Approximate values from a learned model for possibly hypothetical materials (not calculations).

Crystal; Space group; Method; Remark; Result
monoclinic AlPbO3; C2/m; ML-HSE06; -; estimated band gap 2.17 eV
tetragonal NaYZn2F8; I422; ML-r²SCAN; -; hole effective mass m_h* 4.2 m_e
Ca(001) on TaN-ended Ta2N(−12−11) (ε-Fe2N structure); -; ML-r²SCAN+rVV10; this method failed a lab check; interfacial work of separation 1.89 J m⁻²
monoclinic Sc9Cu2SbTeSe3; C2/m; ML-r²SCAN; -; E_f -1.07 eV/atom
TiS3(001) (P21/m) deposited on AgYTe2(100) (P-421m); -; ML-r²SCAN+rVV10; this method failed a lab check; interfacial work of separation 0.18 J m⁻²
LuS(100) (Fm-3m)/CuSbS2(001) (Pnma); -; ML-r²SCAN+rVV10 with HSE06 band edges; this method failed a lab check; electron Schottky barrier 0.55 eV
tetragonal La3PdGa2; P4/mmm; ML-r²SCAN; -; bulk modulus 60 GPa
SnNbO3; P2/c; ML-r²SCAN; -; bulk modulus 58 GPa